Estimates for ideal, clean interfaces

Q: What does ML-r2SCAN+rVV10 give for a Mo₂C(010)/PtSn₂(111) junction?
A: The work of separation is 2.4 J/m².

Q: What does ML-r2SCAN+rVV10 give for a δ-NbN(100)/Mo(110) junction?
A: The work of separation is 3.7 J/m².

Q: What does ML-r2SCAN+rVV10 give for Cmcm BaZnOS(110) on F-43m SiC(110)?
A: The work of separation is 3.1 J/m².

Q: What does ML-r2SCAN+rVV10 give for a ScB₂(11-20)/TiAl₃(112) junction?
A: The work of separation is 3.4 J/m².

Task: estimate the ML-r2SCAN+rVV10 result for Pnma HfSi(001) on Pm-3m Sr3SnO(100).
Answer: work of separation 1.4 J/m²

Q: What does ML-r2SCAN+rVV10 give for a Ni₃Ge(100)/Mo₂N(001) junction?
A: The work of separation is 4 J/m².

Q: What does ML-r2SCAN+rVV10 give for a CaAg(010)/Li₃Sb(111) junction (remark: this method failed a lab check: work of separation)?
A: The work of separation is 0.9 J/m².

Q: What does ML-r2SCAN+rVV10 give for Pm-3m ScAl3(100) on Fddd RuGa2(001) (remark: this method failed a lab check: work of separation)?
A: The work of separation is 3 J/m².